Surrogate-model predictions

{"formula": "HfO2", "sg": "Pca21", "case": "B on Hf's site next to Ni on Hf's site", "xc": "estimated DFT-HSE06", "remark": "shallow levels aren't counted", "(5−/6−) thermodynamic transition level above the valence band edge [eV]": 5.97}
{"formula": "4H-SiC", "case": "arsenic-carbon pair (AsC–CSi)", "xc": "estimated DFT-HSE06", "remark": "shallow levels aren't counted", "(0/−) thermodynamic transition level above the valence band edge [eV]": 3.04}